Properties predicted by machine learning:

| Crystal | Symmetry | Method | Modulus of rigidity (G) [GPa] |
|---|---|---|---|
| rhombohedral SnWO$_{3}$ | R$\bar{3}$ | ML-r²SCAN | 22.9 |
| trigonal Pd$_{2}$Mg$_{8}$Si | P3m1 | ML-r²SCAN | 27.3 |
| tetragonal W$_{2}$Sb | P4/nmm | ML-r²SCAN | 40.6 |
| monoclinic Ti$_{6}$Zn$_{3}$K$_{3}$B$_{16}$ | P2$_{1}$ | ML-r²SCAN+U | 63 |